Surrogate-model predictions

Q: What does surrogate HSE06 give for a Lu atom occupying a La lattice site next to a Mo atom occupying a La lattice site in rhombohedral lanthanum aluminium oxide?
A: The Eb for (Lu_{La}-Mo_{La})²⁻ from Lu_{La}⁰ + Mo_{La}²⁻ (isolated defects minus complex) is 0.08 eV.

Q: What does ML-predicted HSE06 give for a C atom occupying an O lattice site next to a Zr atom occupying a Be lattice site in wurtzite beryllium monoxide (P6₃mc, #186)?
A: The Eb for (C_{O}-Zr_{Be})⁶⁺ from C_{O}⁴⁺ + Zr_{Be}²⁺ (isolated defects minus complex) is -2.98 eV.

Task: estimate the estimated HSE06 result for Ba on Al's site next to Hf on Al's site in wurtzite AlN (P63mc).
Answer: Eb for neutral pair from neutral constituents (isolated defects minus complex) 4.12 eV

Task: estimate the surrogate HSE06 result for a Mg atom occupying a Zr lattice site next to an interstitial Be atom in ordered Hf₀.₅Zr₀.₅O₂ (Pc, #7) (ordered alloy).
Answer: Eb for (Mg_{Zr}-Beᵢ)²⁺ from Mg_{Zr}⁰ + Beᵢ²⁺ (isolated defects minus complex) 0.76 eV